Machine-learning estimates, not calculations

Task: estimate the estimated hybrid DFT (HSE06) result for Mo on Al's site next to interstitial Fe in alpha-Al2O3 (space group R-3c).
Answer: binding energy (positive if they attract) (between neutral defects) 1.01 eV

Task: estimate the ML-hybrid DFT (HSE06) result for Al_Hf-Fe_Hf in ferroelectric orthorhombic HfO₂ (remark: shallow levels aren't counted).
Answer: transition level above valence band (-2/-3) 3.53 eV

Q: What does ML-predicted hybrid DFT (HSE06) give for Cl_C-Cuᵢ in 4H-SiC (remark: shallow levels aren't counted)?
A: The transition level below conduction band (+4/+2) is 2.27 eV.

Q: What does ML-estimated hybrid DFT (HSE06) give for Ag_Si-Siᵢ in c-Si (remark: shallow levels aren't counted)?
A: The transition level above valence band (+1/0) is 0.67 eV.